Estimates for ideal, clean interfaces

Within surrogate r2SCAN+rVV10, LaH₂(111)/Ni₃P(110) is found to have a work of separation (WoS) of 2.2 J/m².
Within surrogate r2SCAN+rVV10, CoGe(110)/cubic ZrO₂(110) (remark: this method failed a lab check: work of separation) is found to have a work of separation (WoS) of 1.3 J/m².
Within surrogate r2SCAN+rVV10, Ta(110)/Ta₂B(001) is found to have a work of separation (WoS) of 5.3 J/m².
Within surrogate r2SCAN+rVV10, Fm-3m LaH2(111) on Fm-3m Rb2PtCl6(111) (remark: this method failed a lab check: work of separation) is found to have a work of separation (WoS) of 2.1 J/m².